Estimated by a model fitted to DFT

polar orthorhombic HfO2, interstitial Li and a single Si atom replacing Hf on neighbouring sites | ML-predicted HSE06 | E_B (neutral): 1.55 eV